Calculated results with some random noise added

Q: What does approximate HSE06 hybrid DFT give for F_i–Ge_Zr in monoclinic ZrO2 in P21/c, monoclinic (remark: Ge_Zr–F_i can rearrange into a lower defect; the host may rearrange around F_i(0); F_i can rearrange into a lower defect)?
A: The binding energy (positive if they attract) (between neutral defects) is 0.73 eV.